Estimates for ideal, clean interfaces

crystal, method, remark, work of separation W_sep [J m-2]
FeB(210)/La₂O₂S(01-11) stack, ML-predicted r2SCAN+rVV10, this method failed a lab check: work of separation, 1.01
P-3m1 ZrTe2(0001) on Immm Li2PdO2(001), ML-predicted r2SCAN+rVV10, this method failed a lab check: work of separation, 0.34